Q: What does ML-DFT-r2SCAN give for Na8Ta6O19 in I4/m (calculated at 300 K)?
A: The isotopically pure lattice thermal conductivity is 1.80 W/(m·K).